Machine-learning estimates, not calculations

- α-quartz SiO2, nearest-neighbor pair of potassium at a silicon site and arsenic substituting for oxygen: ML-estimated HSE06 (remark: shallow levels aren't counted) +3/+2 level, VBM-referenced 1.28 eV
- baddeleyite-type HfO2, complex of Be at a Hf site and substitutional Mo on the Hf sublattice: ML-HSE06 (remark: shallow levels aren't counted) position of the 0/-1 level above the VBM 3.19 eV